Zn3TeO6 (P2/c)
functional: ML-r2SCAN
static dielectric constant κ: 15.6